Estimates, from a fitted model

# ML-estimated elastic constant C13 [gigapascals]
MgS3Ti: 38
CoB2: 190
NaTaSe3: 19
F2: 2.7
BaMg(TiO3)2: 90
Si2Ru2F: 120
Sr2RuS4: 42
Mg3Pt2Ge: 55